Learned estimates of DFT results for real and hypothetical materials:

[ML-r²SCAN] MgTi2TeO6 [C2/c], at 300 K: Λ_median of heat-carrying phonons = 36 nm
[ML-r²SCAN] Mg5Ga6O14 [Cmc2_1], at 300 K: Λ_median of heat-carrying phonons = 89 nm
[ML-r²SCAN] YOS [Cmce], at 300 K: Λ_median of heat-carrying phonons = 16.1 nm
[ML-r²SCAN] KRbInSbF8 [P-1], at 300 K: Λ_median of heat-carrying phonons = 4.4 nm